Machine-learning estimates, not calculations

Fe3Al (111) [Fm-3m] on an YSi (111) [Cmcm] substrate / ML-r2SCAN+rVV10 / work of separation: 2.76 J/m2
V2C (110) [Pbcn] on a CuSe2 (010) [Pnnm] substrate / ML-r2SCAN+rVV10 / work of separation: 4.7 J/m2
C2/m Ni3Sn4(20-1) on R-3m Al4C3(0001) / ML-r2SCAN+rVV10 (remark: this method failed a lab check: work of separation) / work of separation: 1.28 J/m2
TiIr3 (100) [Pm-3m] on a HfGe2 (001) [Cmcm] substrate / ML-r2SCAN+rVV10 / work of separation: 4.42 J/m2
WN (10-10) [P-6m2] on a ZnCO3 (10-14) [R-3c] substrate / ML-r2SCAN+rVV10 (remark: this method failed a lab check: work of separation) / work of separation: 0.43 J/m2
LuIr2 (100) [Fd-3m] on a ZnGeN2 (010) [Pna2_1] substrate / ML-r2SCAN+rVV10 (remark: this method failed a lab check: work of separation) / work of separation: 3.06 J/m2
Im-3m Fe(100) on Fd-3m LiGa(111) / ML-r2SCAN+rVV10 / work of separation: 2.48 J/m2
Im-3m Na(110) on Pm-3m MgAu(100) / ML-r2SCAN+rVV10 / work of separation: 1.58 J/m2
Ru (0001) bonded to Ti-terminated Ti5Si3 (10−11) (Mn5Si3 structure) / ML-r2SCAN+rVV10 (remark: this method has passed no lab check, and failed one on pairs that react) / work of separation: 4.86 J/m2
Sc2C (0001) [P-3m1] on a Bi2O2Te (112) [I4/mmm] substrate / ML-r2SCAN+rVV10 (remark: this method failed a lab check: work of separation) / work of separation: 4.05 J/m2
Pb (001) bonded to In2O3 (0001) (corundum structure) / ML-r2SCAN+rVV10 (remark: this method failed a lab check: a work of adhesion's change between two substrates) / work of separation: 1.01 J/m2
LaRh (010) [Cmcm] on a Ni (111) [Fm-3m] substrate / ML-r2SCAN+rVV10 / work of separation: 2.92 J/m2